Estimates for ideal, clean interfaces

Calculations on P-3m1 ZrTe2(0001) on C2/m Ni3Sn4(20-1) with estimated r²SCAN+rVV10 yield a work of separation of 0.72 J/m².
With estimated r²SCAN+rVV10, we obtain for a film of V(110) on TiSi₂(010) (C49 type) (remark: this method has passed no lab check, and failed one on pairs that react) a work of separation of 5 J/m².
With estimated r²SCAN+rVV10, we obtain for Fm-3m Ni(100) on P3121 Se(10-10) (remark: this method failed a lab check: work of separation) a work of separation of 3.26 J/m².
Calculations on C2/m CoGe(001) on Fm-3m Al(100) with estimated r²SCAN+rVV10 yield a work of separation of 3.53 J/m².
Calculations on Pnma NiSi(001) on P21/c Pd7Se2(001) with estimated r²SCAN+rVV10 yield a work of separation of 3.38 J/m².
Calculations on R-3m CaCN2(01-12) on P42/mnm TiO2(110) with estimated r²SCAN+rVV10 yield a work of separation of 0.74 J/m².
Calculations on R-3m Ba2NF(10-14) on Pmna PdP2O6(210) with estimated r²SCAN+rVV10 yield a work of separation of 2.14 J/m².
Calculations on trigonal Li₂CeN₂(0001) on hexagonal GaN(0001)B with estimated r²SCAN+rVV10 yield a work of separation of 2.43 J/m².
With estimated r²SCAN+rVV10, we obtain for I4/mcm Ta2B(001) on Fd-3m ZnCr2O4(100) (remark: this method failed a lab check: work of separation) a work of separation of 4.41 J/m².
Calculations on cubic Rb₂Te(111) on monoclinic InTaO₄(110) with estimated r²SCAN+rVV10 yield a work of separation of 0.83 J/m².
Calculations on fcc Cu(111) on cubic YMg(100) with estimated r²SCAN+rVV10 yield a work of separation of 2.72 J/m².
Calculations on P6/mmm SrPd5(0001) on Fm-3m Ni(111) with estimated r²SCAN+rVV10 yield a work of separation of 3.44 J/m².
Calculations on orthorhombic CrSBr(001) on cubic BaSnO₃(110) with estimated r²SCAN+rVV10 yield a work of separation of 0.29 J/m².
Calculations on P4/mmm TiAl(110) on P63/mmc LiO(0001) with estimated r²SCAN+rVV10 (remark: this method failed a lab check: work of separation) yield a work of separation of 2.82 J/m².
Calculations on P63/mcm Zr5Ge3(10-10) on P-6m2 MoP(10-10) with estimated r²SCAN+rVV10 yield a work of separation of 3.89 J/m².
Calculations on tetragonal Sm₂O₂Te(102) on rhombohedral La₂GeI₂(0001) with estimated r²SCAN+rVV10 yield a work of separation of 0.25 J/m².
Calculations on cubic CrN(100) on grossite CaAl₄O₇(111̄) with estimated r²SCAN+rVV10 yield a work of separation of 1.99 J/m².
With estimated r²SCAN+rVV10, we obtain for face-centered cubic Pd(100) on cubic LaPd₃(100) a work of separation of 3.55 J/m².
With estimated r²SCAN+rVV10, we obtain for hexagonal Be(0001) on rhombohedral NaHF₂(011̄2) (remark: this method failed a lab check: work of separation) a work of separation of 0.32 J/m².
With estimated r²SCAN+rVV10, we obtain for cubic PdCu₃(100) on monoclinic Cu₆Sn₅(001) a work of separation of 2.67 J/m².
Calculations on a film of Pt(001) on Zr-terminated orthorhombic perovskite-structured SrZrO₃(010) with estimated r²SCAN+rVV10 (remark: this method failed a lab check: a work of adhesion's change between two substrates) yield a work of separation of 1.59 J/m².
Calculations on orthorhombic CuTe(001) on hexagonal close-packed Lu(101̄1) with estimated r²SCAN+rVV10 yield a work of separation of 2.26 J/m².
With estimated r²SCAN+rVV10, we obtain for full-Heusler Co₂FeSi(111) on cubic Ge(110) (remark: this method failed a lab check: work of separation) a work of separation of 3.63 J/m².
Calculations on α-Ti₃SiC₂(0001) on trigonal CaMg₂N₂(0001) with estimated r²SCAN+rVV10 (remark: this method failed a lab check: work of separation) yield a work of separation of 1.57 J/m².